Formula & Space group & Case & Functional & Remark & Result \\
\hline
rhombohedral antimony (Sb) & R$\bar{3}$m, no. 166 & dilute Ag impurity & ML-r²SCAN+rVV10 & - & solution energy relative to the elemental solute 0.87 eV \\
trigonal SrBi$_{2}$O$_{6}$ (strontium bismuth oxide) & P$\bar{3}$1m, no. 162 & - & ML-r²SCAN, without spin-orbit coupling, averaged at 300 K, over all directions & - & mean hole effective mass m$_{h}$* 5.8 m_0 \\
KBaBO3 & C2/m & - & ML-DFT (r2SCAN) & - & electron effective mass 0.59 m_0 \\
amorphous Sn$_{0.41}$La$_{0.39}$Zr$_{0.2}$O$_{1.8}$ & - & - & ML-r²SCAN+rVV10 & a learned potential made the glass & ΔE$_{form}$ -2.92 eV per atom \\
Bi2SeS2 & P321 & - & ML-hybrid DFT (HSE06) & - & predicted energy gap 1.41 eV \\
rhombohedral Rb$_{3}$Y$_{3}$AsO$_{8}$ & R3c, no. 161 & - & ML-r²SCANh & without LO-TO splitting & highest optical phonon frequency at Γ 715 cm⁻¹ \\
CuScSnS3 & Pnma & (001) surface, from the bulk band edges & ML-r²SCAN+rVV10 & - & valence band maximum below the vacuum level 4.71 eV \\
PtAl$_{2}$/diamond(111) interface & - & - & ML-r²SCAN with HSE06 band edges & this method failed a lab check & electron barrier height 4.48 eV \\